Machine-learning estimates, not calculations

I41/a SrWO4(101) on Cmcm Sr2Ta2O7(010)
functional: estimated r²SCAN+rVV10
interface separation energy: 0.8 J/m²

CaI2 (0001) [P-3m1] with a Pt2B (10-10) [P63/mmc] overlayer
functional: estimated r²SCAN+rVV10
remark: this method failed a lab check: work of separation
interface separation energy: 0.3 J/m²

CuPd (110)–diamond-type C (111) interface
functional: estimated r²SCAN+rVV10
remark: this method failed its lab check
work of interfacial separation per unit area: 1.8 J/m²

ErMg (111) [Pm-3m] with a Pt3Te4 (0001) [R-3m] overlayer
functional: estimated r²SCAN+rVV10
interface separation energy: 2.5 J/m²

AlAs (110) [F-43m] with a TiW (111) [Fd-3m] [bcc (111)] overlayer
functional: estimated r²SCAN+rVV10
remark: this method failed a lab check: work of separation
interface separation energy: 3.2 J/m²

P6/mmm NbB2(10-11) on F-43m InAs(110)
functional: estimated r²SCAN+rVV10
remark: this method failed a lab check: work of separation
interface separation energy: 1.3 J/m²

Fm-3m CoSi2(110) on P42/nmc ZrO2(001)
functional: estimated r²SCAN+rVV10
remark: this method failed a lab check: work of separation
interface separation energy: 1.5 J/m²

VB2 (10-11) [P6/mmm] with a Ni2Ge (100) [Pnma] overlayer
functional: estimated r²SCAN+rVV10
interface separation energy: 3 J/m²

HoHg (111) [Pm-3m] with a Cu (100) [Fm-3m] overlayer
functional: estimated r²SCAN+rVV10
interface separation energy: 2.6 J/m²

YSi2 (10-10) [P6/mmm] with a Na (110) [Im-3m] overlayer
functional: estimated r²SCAN+rVV10
interface separation energy: 1 J/m²

Ca (100) [Fm-3m] with a CoPt (001) [P4/mmm] overlayer
functional: estimated r²SCAN+rVV10
interface separation energy: 3.2 J/m²

Bi2GeO5 (100) [Cmc21] with an YMg (110) [Pm-3m] overlayer
functional: estimated r²SCAN+rVV10
remark: this method failed a lab check: work of separation
interface separation energy: 3.9 J/m²

BiPO4 (10-10) [P3121] with a SnO2 (110) [P42/mnm] overlayer
functional: estimated r²SCAN+rVV10
interface separation energy: 1.3 J/m²

P42/mnm V8N(100) on I4/mmm Y2BiO2(103)
functional: estimated r²SCAN+rVV10
interface separation energy: 2.6 J/m²

Re(0001) on MgF2(100) (rutile structure)
functional: estimated r²SCAN+rVV10
remark: this method failed a lab check: a work of adhesion's change between two substrates
work of interfacial separation per unit area: 0.5 J/m²

P63/mmc Ti(10-11) on P63/mcm Ta5N6(0001)
functional: estimated r²SCAN+rVV10
interface separation energy: 5.4 J/m²